{"compound": "Y6Ni6Ag2Ge", "space_group": "R-3m", "method": "ML-r²SCAN", "absorptive part ε2 of the complex permittivity for 633 nm light": 18}
{"compound": "YRuBe2B2", "space_group": "Pbam", "method": "ML-r²SCAN", "absorptive part ε2 of the complex permittivity for 633 nm light": 17}
{"compound": "CaLaNi2Zn4", "space_group": "Amm2", "method": "ML-r²SCAN", "absorptive part ε2 of the complex permittivity for 633 nm light": 18}
{"compound": "Ca2Zn15Ga2", "space_group": "R-3m", "method": "ML-r²SCAN", "absorptive part ε2 of the complex permittivity for 633 nm light": 39}
{"compound": "CrCdRuIn", "space_group": "F-43m", "method": "ML-r²SCAN", "absorptive part ε2 of the complex permittivity for 633 nm light": 17}
{"compound": "ScMo2", "space_group": "I4/mmm", "method": "ML-r²SCAN", "absorptive part ε2 of the complex permittivity for 633 nm light": 29}
{"compound": "LaIrGa5", "space_group": "P4/mmm", "method": "ML-r²SCAN", "absorptive part ε2 of the complex permittivity for 633 nm light": 21}
{"compound": "Ba2Pb3Bi2", "space_group": "C2/m", "method": "ML-r2SCAN+rVV10", "absorptive part ε2 of the complex permittivity for 633 nm light": 20}